Estimates, from a fitted model

For each compound: ML-estimated formation enthalpy [eV atom⁻¹]; ML-estimated hardness [GPa]; ML-estimated atomic volume [Å³]
RbNb2ClO9 is -1.85, 3.22, 15.7
Ag1 Na3 Te2 is -0.84, 0.74, 29
F16 Ge1 K3 Y3 is -3.75, 2.31, 14.3
Nb1 O3 is -2.63, 7.8, 13.2
N6 Zn2 is 0.43, 2.48, 14.2
K3 Li1 Mo2 O8 is -2.23, 1.89, 16.9
Ba1 Mg1 O6 Si2 is -3.32, 7.1, 13.1
Rh1 Sn3 is -0.36, 3.70, 22
Li3NbSb2O7 is -2.18, 3.88, 12.8
F8 I1 Ta1 is -2.51, 2.10, 16.4
H4 O6 Se1 Sr1 is -1.47, 1.48, 11.5
K1 O3 Se1 is -1.35, 1.39, 17.1
Br9 Rb5 Sn1 is -1.69, 0.447, 38
LiCeF4 is -4.02, 3.49, 13.0
MgHf2O5 is -3.68, 9.9, 12.5
CsIF2 [Pnma] is -1.99, 0.85, 26